Predictions of a model fitted to DFT for known or invented materials (not calculations)

We ran ML-r2SCAN+rVV10 on glassy Ge34Sb15Se51 (remark: a learned potential made the glass) and found that its density is 4.9 g/cm³.
When amorphous Bi40Ta30Si16As14 oxide is calculated with ML-r2SCAN+rVV10 (remark: a learned potential made the glass), the density is 6.9 g/cm³.
When amorphous Ni90Al10 oxide is calculated with ML-r2SCAN+rVV10 (remark: a learned potential made the glass), the density is 5.4 g/cm³.
When amorphous Ge35Sb17Se21S27 is calculated with ML-r2SCAN+rVV10 (remark: a learned potential made the glass), the density is 4.4 g/cm³.